Machine-learning estimates, not calculations

{"compound": "W5Si3(100) on top of YB4(001)", "method": "ML-r2SCAN+rVV10", "work of separation per unit area [J/m²]": 3.44}
{"compound": "LaRh(010) on top of LaMg(111)", "method": "ML-r2SCAN+rVV10", "work of separation per unit area [J/m²]": 1.5}
{"compound": "Nb2GaC(10-10) on top of CoSi2(111)", "method": "ML-r2SCAN+rVV10", "work of separation per unit area [J/m²]": 2.4}
{"compound": "Im-3m Fe(110) on Pbcn V2C(010)", "method": "ML-r2SCAN+rVV10", "work of separation per unit area [J/m²]": 4.67}